| Crystal | Symmetry | Functional | Result |
|---|---|---|---|
| Y6CdMo3O16 | Ama2 | ML-r²SCAN | ρ 5.92 g/cm3 |
| CaMnTeO6 | P312 | ML-r2SCAN+U | stiffness coefficient c33 135 GPa |